Hf4Ni3Rh9Sc2 in P21/c by ML-DFT (r2SCAN) -> plasma energy ħω_p 3.0 eV
Ga4O8Sn in C2/m, vacancy-mediated Ga self-diffusion, ion charge: 2, path: the easiest by ML-r²SCAN on a learned potential's paths -> migration energy ΔEm 1.5 eV
SnO2(101) [P42/mnm]/4H SiC(0001)A heterojunction by ML-r²SCAN+rVV10 with HSE06 band edges -> barrier height for holes going from the film to the substrate -1.6 eV
amorphous SiO2/HfO2 with a mixed-oxide dipole layer (75% Ba, 25% Sr) by ML-DFT (r2SCAN) (remark: a learned potential made the glass; this method failed a lab check; the HfO2 is largely crystalline) -> shift in threshold voltage -1.33 V
a-B–Al–Zn–O (19 at.% B, 19 at.% Al, 2.4 at.% Zn and 59.5 at.% O) by ML-r²SCAN+rVV10 (remark: a learned potential made the glass) -> mass density (ρ) 2.7 g/cm^3
KNdS2 in R-3m, Mg-for-Nd substitution (MgNd) by ML-r²SCAN+rVV10 with HSE06 band edges (remark: further charges may be stable; 4f levels left out) -> (+1/0) charge transition level above the VBM 0.7 eV
Ca7In3N2 in Cmmm, (010) facet by ML-DFT (r2SCAN) -> surface energy γ 0.7 J/m^2
beryllium oxide in P63mc, vacancy-mediated Be self-diffusion, ion charge: 2, path: the easiest by ML-r²SCAN on a learned potential's paths -> migration energy ΔEm 1.5 eV
La2O5Sr2 in Cmce by ML-hybrid DFT (HSE06) -> formation energy from the elements -3.1 eV/atom
junction between CdS0.4375Se0.4375Te0.125 and Hg0.25Zn0.75S0.0625Se0.0625Te0.875 on InP(001) by ML-HSE06 + SOC (remark: this method failed a lab check) -> barrier height for holes going from the first layer to the second layer -0.9 eV
ScGe(001) [Cmcm]/Si2CN4(100) [Aea2] by ML-r²SCAN+rVV10 (remark: this method failed a lab check) -> work of separation 1.4 J/m^2
Pd2Ge on c-BN(001) by ML-DFT (r2SCAN) -> γ_int 5.1 J/m^2
ErAu contact to InAs(110) by ML-DFT (r2SCAN) -> γ_int -0.4 J/m^2
NbRh2Sc in P4/mmm by ML-DFT (r2SCAN) -> formation energy from the elements -0.7 eV/atom
AuGaN2Ti3Zn2 in P-3m1, (0001) facet by ML-RPBE -> RPBE adsorption energy of H 0.1 eV
AgCdGeLiS4 in I-4, (121) facet by ML-r²SCAN+rVV10 -> valence band maximum below the vacuum level 6.0 eV